Neither calculated nor measured, every value below is a machine-learned model's estimate of what the named method would find. Some random noise has been added.

Surrogate r2SCAN predicts the work of separation for the RuAl(110)/YB2(10-11) (aluminium diboride structure) stack with 7.4 atoms/nm² of H between the layers (remark: not checked against measurements) to be 2.0 J/m2.
[surrogate r2SCAN] The work of separation (relaxed, with the impurity staying on whichever surface gives the lower energy) for Pt(001) bonded to delafossite-type PtCoO2(11-20) with an amount of Si equivalent to 0.91 ML in between (remark: not checked against measurements) is 2.22 J/m².
As for the Au(111)/FeSi-type RhSi(001) boundary decorated with Cl impurities at 8.2e14 cm⁻² (remark: this method has passed no lab check, and failed one on pairs that react), the film-substrate work of separation (including relaxation, with the impurity remaining on the surface where it is more stable) with surrogate r2SCAN+rVV10 comes out at about 0.4 J/m2.
For the relaxed film-substrate work of separation for the Co(0001)/Ta-ended tungsten carbide-type TaN(10-11) interface after the addition of a sheet density of 1.4e15 S atoms per cm² (remark: this method has passed no lab check, and failed one on pairs that react), the surrogate r2SCAN+rVV10 value is 2.4 J/m2.
Surrogate r2SCAN+rVV10 puts the separation energy per unit area (after relaxation, impurity kept on the side that minimizes the energy) for a layer of Au(111) on a substrate of B-ended ReB2(0001) (rhenium diboride structure) with 2.0 atoms/nm² of H sandwiched between them (remark: this method has passed no lab check, and failed one on pairs that react) at 1.4 J/m2.
System: Ru(0001) in contact with rutile-type TiO2(110) across an interface containing 13.1 atoms of F per square nanometre (remark: this method failed a lab check: a work of adhesion's change between two substrates); functional: surrogate r2SCAN+rVV10; interfacial work of separation: 0.6 J/m2.
Evaluating the work of separation (relaxed separated slabs minus the joined interface, per unit area, with the impurity on its preferred side) for the Mo(110)/rock salt-type ZrN(110) stack with O at an areal density of 3.4 nm^-2 between the layers (remark: this method has passed no lab check, and failed one on pairs that react) with surrogate r2SCAN+rVV10 gives 2.36 J/m2.
This section concerns CoAl(110) on Mo-ended A15-type Mo3Si(001) with 4.9 atoms/nm² of Ti trapped beneath the film (remark: this method has passed no lab check, and failed one on pairs that react), whose relaxed separation work in surrogate r2SCAN+rVV10 is 3.3 J/m².
